Estimates, from a fitted model

# ML-estimated compressional wave velocity [km s⁻¹]; ML-estimated heat of formation [eV/atom]; ML-estimated θ_D [kelvin]; ML-estimated microhardness [GPa]; ML-estimated incompressibility [GPa]
TbAgSe2 3.54 -1.4 206 1.44 56
BaZnGe2O6 (R-3, No. 148) 5.1 -2.3 374 6.3 82
Ag3NdO3 3.95 -1.4 225 2.77 92
nickel metasilicate (NiSiO3) 7.5 -2.4 663 9.7 141
ZnSiSb2 4.46 -0.06 280 5.6 59
Pd2S 4.51 -0.27 238 2.33 139
AuRb4Cl7 2.48 -1.6 140 0.82 13.9
Zr0.85Hf0.15Br3.23 2.60 -1.6 146 1.38 15.3
Zr3GeC2 6.9 -1.0 560 4.12 177
vanadium digermanide (VGe2) 6.0 -0.17 492 7.1 135
Na2CN2 5.6 -0.51 404 1.62 40.2
AgSb3 3.27 0.02 177 1.67 49.2
CRu3 6.3 0.07 452 9.1 309
W2Nb2O11 (R-3m, No. 166) 4.52 -2.5 291 5.0 48.2
Ho0.4Eu0.6 2.23 -0.06 128 0.313 15.8
NbKTe6 2.50 -0.49 144 1.17 19.1
CsBS3 2.93 -0.9 171 1.44 15.0
AlTi3SiSe 6.8 -0.9 467 7.5 126
Ti3.6Fe1.4Si (P4/mcc, No. 124) 6.9 -0.49 484 12.4 151
Ni4Sb6.69Ru5.31 4.91 -0.21 285 5.9 152
EuCo0.98Pd1.02P2 4.78 -0.9 268 5.6 95
Sc0.97Mo0.03F3 7.5 -4.2 465 3.36 66
Ni2Nb11O8 6.7 -1.7 431 11.3 227
SnNi2O4 6.6 -1.6 494 8.7 189